Machine-learning estimates, not calculations

monoclinic HfO2 (P2_1/c, no. 14), La_{Hf}–Fe_{i} complex by ML-estimated HSE06 hybrid DFT → pairing energy for n-type limit, E_F = E_c (isolated defects minus complex) 0.06 eV
4H-SiC (P63mc), Ga on C's site next to N on C's site by ML-HSE06 hybrid DFT → pairing energy for Ga_{C}^{×} + N_{C}^{•} -> (Ga_{C}–N_{C})^{•} (isolated defects minus complex) 0.37 eV
wurtzite GaN (P63mc), Cl on N's site next to interstitial H by ML-HSE06 hybrid DFT → pairing energy for E_F = E_v + E_g/2 (isolated defects minus complex) -0.76 eV